{"formula": "Zn4La6O13", "sg": "P21/c, No. 14", "xc": "an ML model of a calculation of effective masses (r2SCAN on HSE06's structure, without spin-orbit coupling)", "average hole effective mass [m_e]": 1.69}
{"formula": "BaMgNb3AsO12", "sg": "P21/m, No. 11", "xc": "ML-r2SCAN", "effective mass of holes [m_e]": 5.9}
{"formula": "SrAsS2", "sg": "P21/c, No. 14", "xc": "ML-r2SCAN+rVV10", "effective mass of holes [m_e]": 1.15}
{"formula": "RbPbYBr6", "sg": "P-31c, No. 163", "xc": "ML-r2SCAN+rVV10", "effective mass of holes [m_e]": 10.5}